A fitted model's guesses for possibly hypothetical materials (not calculations).

ML-r2SCAN+rVV10 run on single-layer PbI2/NiTe2 finished: unrelaxed work of separation = 0.20 J/m²
ML-r2SCAN+rVV10 run on single-layer α-In2Se3 (octahedral In down)/Cu(100) finished: unrelaxed work of separation = 1.58 J/m²